Estimates for ideal, clean interfaces

P-3m1 PdTe2(0001) on P63/mmc Co(0001) / estimated r2SCAN+rVV10 / work of separation: 2 J/m²
film of tetragonal Cu2CdGeTe4(103) on rhombohedral GeTe(11-20) / estimated r2SCAN+rVV10 / work of separation: 0.41 J/m²
film of orthorhombic NbB(111) on orthorhombic SrSi6N8(100) / estimated r2SCAN+rVV10 (remark: this method failed a lab check: work of separation) / work of separation: 2.77 J/m²
film of cubic Cu3Au(100) on cubic Ti3InN(100) / estimated r2SCAN+rVV10 / work of separation: 3.12 J/m²
film of hexagonal MnBi(10-10) on cubic Mo3Ga(110) / estimated r2SCAN+rVV10 / work of separation: 2.91 J/m²
film of tetragonal FeNi(001) on cubic GaAs(100) / estimated r2SCAN+rVV10 (remark: this method failed a lab check: work of separation) / work of separation: 2.47 J/m²
film of orthorhombic FeAl3Si2(001) on cubic SrMg(110) / estimated r2SCAN+rVV10 / work of separation: 2.08 J/m²
film of rhombohedral PdCoO2(0001) on tetragonal Fe2B(211) / estimated r2SCAN+rVV10 / work of separation: 4.94 J/m²
film of hexagonal TiB2(10-11) on hexagonal Hf(10-10) / estimated r2SCAN+rVV10 / work of separation: 4.31 J/m²
film of tetragonal Zr5Te4(100) on monoclinic Pd7Se2(001) / estimated r2SCAN+rVV10 / work of separation: 2.22 J/m²
Pm-3m BaNbO3(110) on Pnnm FeSe2(101) / estimated r2SCAN+rVV10 (remark: this method failed a lab check: work of separation) / work of separation: 1.2 J/m²
film of cubic ScNi2(100) on W(100) [Im-3m] / estimated r2SCAN+rVV10 / work of separation: 4.94 J/m²